ML estimates:

MgScInS4 (P-4m2, no. 115) was studied in ML-r2SCAN+rVV10, where its bulk modulus equals 70 GPa.
Within ML-r²SCAN, Mg2Al6B2C5 (R-3c) is found to have a bulk modulus of 150 GPa.
Within ML-r²SCAN, Cu2RuO6 (Pnc2, no. 30) is found to have a bulk modulus of 143 GPa.
Within ML-r²SCAN, Y3Mg3V16Ga3S26 (P-1, no. 2) is found to have a bulk modulus of 77 GPa.
Si4MnRu3 (Pmmm, no. 47) was studied in ML-r²SCAN, where its bulk modulus equals 250 GPa.
Within ML-r2SCAN+rVV10, Ba3Y3Ga10Co8Pd8 (P4/mmm) is found to have a bulk modulus of 75 GPa.
Zr2W2C3 (C2/m, no. 12) was studied in ML-r²SCAN, where its bulk modulus equals 238 GPa.
Within ML-r²SCAN, Y2CdGa3Ge (P-3m1, no. 164) is found to have a bulk modulus of 75 GPa.
Within ML-r2SCAN+rVV10, Hf8TaTlGa2C6Bi2 (R-3m, no. 166) is found to have a bulk modulus of 114 GPa.
Sc2AgAu4Al (R-3m, no. 166) was studied in ML-r²SCAN, where its bulk modulus equals 122 GPa.
Th2V21CuNi3 (Pmmm, no. 47) was studied in ML-r²SCAN, where its bulk modulus equals 160 GPa.
Zn3Rh2 (I4/mmm, no. 139) was studied in ML-r²SCAN, where its bulk modulus equals 166 GPa.